The numbers that follow are not calculations or measurements: all are machine-learned estimates of what the specified method would give. Some random noise has been added.

Evaluating the relaxed adhesion energy (work per area to split the interface, minimized over which surface keeps the impurity) for the Mg(0001)/B-terminated ScB2(11-21) (aluminium diboride structure) interface after the addition of O at a dose of 1.4e15 cm^-2 (remark: not checked against measurements) with surrogate r²SCAN gives about 2.7 J m⁻².
Using surrogate r²SCAN+rVV10, we find that the interfacial work of separation for Ga2O3(100) (β-gallia structure) coated with Pt(111), with 5.7 N atoms per square nanometre at the boundary (remark: this method failed a lab check: a work of adhesion's change between two substrates) is 0.4 J m⁻².
Surrogate r²SCAN work of separation for Fe(110) on Pt-terminated PtCoO2(0001) (delafossite structure) with an amount of H equivalent to 1/2 ML trapped beneath the film (remark: not checked against measurements): 3.60 J m⁻².
Question: For Co(0001) bonded to Mo2C(101) (ζ-Fe2N structure) with F at a coverage of 0.44 ML in between (remark: this method has passed no lab check, and failed one on pairs that react), what is the work of adhesion (energy per area to part the interface into relaxed surfaces, leaving the impurity where the energy is lower) in surrogate r²SCAN+rVV10? Answer: 0.80 J m⁻².
With surrogate r²SCAN+rVV10, the relaxed interfacial work of separation for the Pt(001)/IrO2(100) (rutile structure) stack with 1.3e15 F atoms per square centimetre between the layers (remark: this method has passed no lab check, and failed one on pairs that react) is about 2.42 J m⁻².
Surrogate r²SCAN+rVV10 puts the relaxed separation work (lower of the values for leaving the impurity on the film or on the substrate) for the Sn(100)-on-Ni2B(101) (CuAl2 structure) interface carrying F impurities at 1.4e15 cm⁻² (remark: this method has passed no lab check, and failed one on pairs that react) at about 1.43 J m⁻².
With exchange and correlation described by surrogate r²SCAN, the work of separation (relaxed, with the impurity staying on whichever surface gives the lower energy) for the NiAl(110)-on-Ta-terminated Ta2B(001) (CuAl2 structure) interface carrying 3.7 O atoms per square nanometre (remark: not checked against measurements) is 2.0 J m⁻².
Our surrogate r²SCAN+rVV10 estimate of the relaxed work of separation for the Al(001)-on-LiF(001) (rock salt structure) interface carrying 5.6e14 atoms/cm² of Mg (remark: this method failed a lab check: a work of adhesion's change between two substrates) is 0.28 J m⁻².
In the surrogate r²SCAN+rVV10 description of a film of Ir(111) on PtCoO2(01-12) (delafossite structure) with H at a dose of 1.3e15 cm^-2 at the interface (remark: this method has passed no lab check, and failed one on pairs that react), the film-substrate work of separation (including relaxation, with the impurity remaining on the surface where it is more stable) is 1.6 J m⁻².
